Estimated by a model fitted to DFT

formula & functional & remark & result \\
\hline
I4/mmm Y2BiO2(101) on Cmce Ga(100) & surrogate r²SCAN+rVV10 & - & work of separation per unit area 1.06 J/m^2 \\
tetragonal MnO$_2$ (110)/rhombohedral Ba$_2$BiSbO$_6$ (11-20) stack & surrogate r²SCAN+rVV10 & - & work of separation per unit area 1.4 J/m^2 \\
TiN (001)/Ta$_2$Si (112) interface & surrogate r²SCAN+rVV10 & this method has passed no lab check, and failed one on pairs that react & interface separation energy 2.74 J/m^2 \\
Al$_3$Sc (111)/ZrN (001) interface & surrogate r²SCAN+rVV10 & this method has passed no lab check, and failed one on pairs that react & interface separation energy 1.83 J/m^2 \\
tetragonal Ta$_2$Si (101)/cubic Cr (110) stack & surrogate r²SCAN+rVV10 & - & work of separation per unit area 4.08 J/m^2 \\
cubic Y$_2$C$_3$ (110)/cubic Nb (110) stack & surrogate r²SCAN+rVV10 & - & work of separation per unit area 2.6 J/m^2 \\
P-3m1 Sm2O2S(01-11) on Immm CsS(011) & surrogate r²SCAN+rVV10 & - & work of separation per unit area 0.32 J/m^2 \\
TaN (10-11) (P-62m)/hexagonal NbAu$_2$ (10-11) stack & surrogate r²SCAN+rVV10 & - & work of separation per unit area 3.12 J/m^2 \\
Pm-3m ZrRu(100) on P42/mnm RuO2(110) & surrogate r²SCAN+rVV10 & - & work of separation per unit area 6.02 J/m^2 \\
P-3m1 HfS2(0001) on Fm-3m Li2S(111) & surrogate r²SCAN+rVV10 & - & work of separation per unit area 0.38 J/m^2 \\
cubic ZrMo$_2$ (110)/cubic CaF$_2$ (110) stack & surrogate r²SCAN+rVV10 & this method failed a lab check: work of separation & work of separation per unit area 1.16 J/m^2 \\
P-3m1 SiTe2(0001) on Cmcm VB(010) & surrogate r²SCAN+rVV10 & - & work of separation per unit area 3.07 J/m^2 \\